Provenance: each value below was estimated by a machine-learned model emulating the named method, and none was calculated or measured. Some random noise has been added.

For the neutral complex binding energy for the nearest-neighbour configuration of interstitial Fe and a single Au atom replacing W in bulk 2H-WSe2, the estimated HSE06 value is 2.13 eV.
If you need the pair binding energy (neutral charge states, negative if unbound) for GaAs (F-43m) containing substitutional Te on the As site and Al at a site normally held by Ga as nearest neighbours, estimated HSE06 gives 0.54 eV.
Estimated HSE06 predicts the binding energy (separated minus paired, all defects neutral) for a complex of an interstitial Al atom and substitutional F on the Se site at nearest-neighbour separation in zinc-blende ZnSe to be 1.8 eV.
Estimated HSE06 | a single Pd interstitial immediately neighbouring a vacancy on the B sublattice in zinc-blende BAs (remark: all defects neutral) | pairwise binding energy | 4.4 eV
Method: estimated HSE06; property: pair binding energy (energy of the isolated neutral defects minus that of the neutral pair); structure: F at a site normally held by P immediately neighbouring the Cu_i defect in InP (F-43m); value: 1.4 eV.
